Machine-learning estimates, not calculations

When a beryllium–niobium defect pair (BeSi–NbSi) in 4H-silicon carbide (P63mc) is calculated with surrogate HSE, the pair binding energy (energy cost of separating the pair) for neutral pair from neutral constituents is 2.28 eV. When a manganese–sodium defect pair (Mn_Hf–Na_i) in monoclinic hafnia (P21/c) is calculated with estimated HSE, the pair binding energy (energy cost of separating the pair) for neutral pair from neutral constituents is 4.41 eV.